# ML estimates

Task: estimate the ML-r2SCAN meta-GGA result for Ca2In4As4Rh (F-43m).
Answer: intrinsic resistivity at 300 K 158 μΩ·cm

Task: estimate the ML-r2SCAN meta-GGA result for Zn4B3C5 (P-6m2).
Answer: intrinsic resistivity at 300 K 10.4 μΩ·cm

Q: What does ML-DFT (PBEsol) give for VGdSb (I4/mmm)?
A: The intrinsic resistivity at 300 K is 55 μΩ·cm.

Task: estimate the ML-DFT (PBEsol) result for Ca3Pr2GeSbAs (P-3m1).
Answer: intrinsic resistivity at 300 K 77 μΩ·cm

Task: estimate the ML-DFT (PBEsol) result for Fe2Ti (Fd-3m).
Answer: intrinsic resistivity at 300 K 23.4 μΩ·cm

Task: estimate the ML-r2SCAN meta-GGA result for Pd5Mg (Cmmm).
Answer: intrinsic resistivity at 300 K 11.8 μΩ·cm

Task: estimate the ML-r2SCAN meta-GGA result for MoTaCN (Pmm2).
Answer: intrinsic resistivity at 300 K 19.8 μΩ·cm

Q: What does ML-r2SCAN meta-GGA give for Mn4GaAl5 (C2/m)?
A: The intrinsic resistivity at 300 K is 36.8 μΩ·cm.